ruthenium(0001)/titanium trisulfide monolayer junction by ML-r2SCAN+rVV10 → unrelaxed work of separation 3.0 J/m²
Li2Ca2AcS5 (C2/m) by ML-r2SCAN (remark: without LO-TO splitting) → highest zone-center phonon 402 cm-1
triclinic Y4RuGe8 (No. 2) by ML-r2SCAN → shear modulus 49 GPa
tetragonal Mn4VS5 (No. 87), (110) surface by ML-r2SCAN+rVV10 → ionization potential 4.7 eV
crystalline VTi on a zirconia substrate by ML-r2SCAN (remark: a learned potential made the glass) → unrelaxed work of separation 4.7 J/m²
hexagonal SrAg2Sn (No. 194), (10-13) surface by ML-r2SCAN → work function 3.4 eV
Ni5Ga3/silicon(001) stack, with P segregated at the interface by ML-r2SCAN → interface energy 0.4 J/m²
cubic Mg6ZrS8 (No. 225) by ML-r2SCAN → mean lattice thermal conductivity with one isotope of each element at 300 K by the Boltzmann equation in r2SCAN 4 W/(m K)
orthorhombic CsPd2Se (No. 59) by ML-r2SCAN → formation energy -0.6 eV/atom
Cu(NO3)2 (P-1) by ML-r2SCAN+rVV10 → hole mass 5 m_e
rhombohedral Cu3Te2SeCl (No. 160) by ML-PBEsol + spin-orbit coupling → resistivity at 300 K 73 μΩ cm
monoclinic NiGeIr2Pd2F18 (No. 9) by ML-r2SCAN+U → hole mass 17 m_e
germanium telluride (110) (Fm-3m)/copper gallium sulfide (110) (I-42d) heterojunction by ML-r2SCAN+rVV10 with HSE06 band edges → valence offset (film less substrate) 0.9 eV
lead(111)/rock salt-type potassium chloride (110) by ML-r2SCAN+rVV10 (remark: this method failed a lab check) → work of separation 0.2 J/m²
rhombohedral VAlTe2 (No. 166) by ML-r2SCAN (remark: without LO-TO splitting) → highest zone-center phonon 266 cm-1
triclinic CoAs2O6 (No. 1) by ML-r2SCAN+U → electron effective mass 0.4 m_e